Estimated by a model fitted to DFT

We ran ML-HSE06 on a complex of Be replacing B and Zn replacing B in h-BN and found that its binding energy (positive if they attract) (Be_B(-1) + Zn_B(-1) → Be_B–Zn_B(-2)) is -1.12 eV.
When interstitial Fe next to interstitial O in HfO2 (Pca21) is calculated with estimated HSE06, the binding energy (positive if they attract) (Fe_i(+3) + O_i(0) → Fe_i–O_i(+3)) is 0.29 eV.
When a complex of Sr replacing Zr and a Mn interstitial in monoclinic ZrO$_2$ (P2$_1$/c, No. 14) is calculated with surrogate HSE06, the binding energy (positive if they attract) (Sr_Zr(-2) + Mn_i(+4) → Sr_Zr–Mn_i(+2)) is 2.16 eV.
When a complex of Sn replacing In and a vanadium interstitial in c-In$_2$O$_3$ is calculated with ML-predicted HSE06, the binding energy (positive if they attract) (between neutral defects) is -0.28 eV.
We ran ML-HSE06 on a complex of Te replacing O and Zr replacing Ti in anatase (TiO$_2$) and found that its binding energy (positive if they attract) (Te_O(+4) + Zr_Ti(0) → Te_O–Zr_Ti(+4)) is -0.01 eV.
When a complex of Mg replacing Si and a Cu interstitial in alpha-quartz SiO$_2$ is calculated with surrogate HSE06, the binding energy (positive if they attract) (Fermi level at the conduction band's bottom) is -0.39 eV.
When a complex of Al replacing Si and Sn replacing Si in hafnon (HfSiO$_4$) is calculated with estimated HSE06, the binding energy (positive if they attract) (Al_Si(+1) + Sn_Si(+1) → Al_Si–Sn_Si(+2)) is 0.1 eV.
We ran estimated HSE06 on Lu on Zn's site next to Mg on Zn's site in wurtzite ZnO (P63mc) and found that its binding energy (positive if they attract) (Lu_Zn(+1) + Mg_Zn(0) → Lu_Zn–Mg_Zn(+1)) is 0.01 eV.
We ran estimated HSE06 on a complex of P replacing C and a C monovacancy in 4H-SiC (P6$_3$mc, No. 186) and found that its binding energy (positive if they attract) (P_C(+1) + v_C(+2) → P_C–v_C(+3)) is -0.5 eV.
When a complex of antisite La on the O sublattice and an O monovacancy in rhombohedral LaAlO$_3$ is calculated with estimated HSE06, the binding energy (positive if they attract) (La_O(0) + v_O(0) + e⁻ → La_O–v_O(-1)) is 1.27 eV.
We ran ML-predicted HSE06 on a complex of C replacing N and La replacing Al in AlN and found that its binding energy (positive if they attract) (between neutral defects) is 0.79 eV.
When a complex of Ti replacing Zn and a H interstitial in ZnSe is calculated with ML-HSE06, the binding energy (positive if they attract) (Fermi level at the valence band's top) is -0.72 eV.